Estimated by a model fitted to DFT

{"formula": "R-3c Al2O3(01-12) on P-421m BaTe3(100)", "xc": "ML-estimated r2SCAN+rVV10", "work of separation [J/m²]": 0.32}
{"formula": "Pnma YCuS2(100) on P21/c Ba2Bi2O5(011)", "xc": "ML-estimated r2SCAN+rVV10", "work of separation [J/m²]": 0.8}
{"formula": "silver (111)/Ni3Ge (100)", "xc": "ML-estimated r2SCAN+rVV10", "work of separation [J/m²]": 3.34}
{"formula": "Fm-3m Li2Se(111) on Fm-3m Cs2ZrCl6(110)", "xc": "ML-estimated r2SCAN+rVV10", "work of separation [J/m²]": 0.18}
{"formula": "diplatinum silicide (112)/cobalt(II) fluoride (100)", "xc": "ML-estimated r2SCAN+rVV10", "remark": "this method failed a lab check: work of separation", "work of separation [J/m²]": 0.64}
{"formula": "ThIr5 (10-10)/ThRh3 (110)", "xc": "ML-estimated r2SCAN+rVV10", "work of separation [J/m²]": 4.14}
{"formula": "P-3m1 TiTe2(0001) on Pm-3m TmMg(100)", "xc": "ML-estimated r2SCAN+rVV10", "work of separation [J/m²]": 1.95}
{"formula": "FeAl6 (100)/cobalt distannide (101)", "xc": "ML-estimated r2SCAN+rVV10", "work of separation [J/m²]": 1.83}
{"formula": "palladium monosilicide (101)/CuAu (110)", "xc": "ML-estimated r2SCAN+rVV10", "work of separation [J/m²]": 2.66}
{"formula": "P4mm BaTiO3(110) on Pnma LaGaO3(001)", "xc": "ML-estimated r2SCAN+rVV10", "work of separation [J/m²]": 2.99}
{"formula": "P63/mmc LiNbO2(0001) on R-3c TeO3(01-12)", "xc": "ML-estimated r2SCAN+rVV10", "work of separation [J/m²]": 2.52}
{"formula": "CuAl (001)/antimony (0001)", "xc": "ML-estimated r2SCAN+rVV10", "work of separation [J/m²]": 1.18}
{"formula": "calcium fluoride (110)/rubidium iodide (110)", "xc": "ML-estimated r2SCAN+rVV10", "work of separation [J/m²]": 0.31}
{"formula": "NbRu (111)/RbDyS2 (10-11)", "xc": "ML-estimated r2SCAN+rVV10", "remark": "this method failed a lab check: work of separation", "work of separation [J/m²]": 1.58}
{"formula": "HoHg (110)/CsS (011)", "xc": "ML-estimated r2SCAN+rVV10", "remark": "this method failed a lab check: work of separation", "work of separation [J/m²]": 1.17}
{"formula": "hafnium (0001)/Zr-terminated aluminium diboride-structured zirconium diboride (0001)", "xc": "ML-estimated r2SCAN+rVV10", "remark": "this method has passed no lab check, and failed one on pairs that react", "work of separation [J/m²]": 3.91}
{"formula": "cobalt (0001)/rock salt-structured niobium nitride (110)", "xc": "ML-estimated r2SCAN+rVV10", "remark": "this method has passed no lab check, and failed one on pairs that react", "work of separation [J/m²]": 3.79}
{"formula": "I4/mmm MoSi2(110) on P4/nmm WO3(001)", "xc": "ML-estimated r2SCAN+rVV10", "remark": "this method failed a lab check: work of separation", "work of separation [J/m²]": 1.26}
{"formula": "Zr5Te4 (110)/rhodium (100)", "xc": "ML-estimated r2SCAN+rVV10", "work of separation [J/m²]": 2.74}
{"formula": "lanthanum monosulfide (100)/magnesium antimonide (0001)", "xc": "ML-estimated r2SCAN+rVV10", "remark": "this method failed a lab check: work of separation", "work of separation [J/m²]": 1.1}
{"formula": "Pm-3m NiAl(110) on Fm-3m NaCl(110)", "xc": "ML-estimated r2SCAN+rVV10", "remark": "this method failed a lab check: work of separation", "work of separation [J/m²]": 0.38}
{"formula": "scandium monosulfide (100)/molybdenum (111)", "xc": "ML-estimated r2SCAN+rVV10", "work of separation [J/m²]": 2.51}
{"formula": "magnesium diboride (10-11)/AlTi4N3 (0001)", "xc": "ML-estimated r2SCAN+rVV10", "work of separation [J/m²]": 4.23}
{"formula": "lithium oxide (111)/sodium arsenide (0001)", "xc": "ML-estimated r2SCAN+rVV10", "work of separation [J/m²]": 0.39}
{"formula": "Pm-3m NdB6(111) on Pm-3m CoGa(110)", "xc": "ML-estimated r2SCAN+rVV10", "work of separation [J/m²]": 2.16}
{"formula": "cadmium (0001)/Ta-terminated CuAl2-structured ditantalum boride (001)", "xc": "ML-estimated r2SCAN+rVV10", "remark": "this method has passed no lab check, and failed one on pairs that react", "work of separation [J/m²]": 2.6}
{"formula": "Ca3GeO (110)/silicon (111)", "xc": "ML-estimated r2SCAN+rVV10", "work of separation [J/m²]": 2.13}
{"formula": "Ti8C5 (01-12)/SnF3 (100)", "xc": "ML-estimated r2SCAN+rVV10", "remark": "this method failed a lab check: work of separation", "work of separation [J/m²]": 3.12}
{"formula": "Pd7Se4 (010)/CoPt (101)", "xc": "ML-estimated r2SCAN+rVV10", "work of separation [J/m²]": 2.48}
{"formula": "Pm-3m ThRh3(111) on Fm-3m Pt(100)", "xc": "ML-estimated r2SCAN+rVV10", "work of separation [J/m²]": 4.23}
{"formula": "AlGaN2 (100) [wurtzite (11-20)]/orthorhombic bismuth vanadate (010)", "xc": "ML-estimated r2SCAN+rVV10", "work of separation [J/m²]": 2.23}
{"formula": "tantalum digermanide (10-10)/barium orthostannate (001)", "xc": "ML-estimated r2SCAN+rVV10", "remark": "this method failed a lab check: work of separation", "work of separation [J/m²]": 1.65}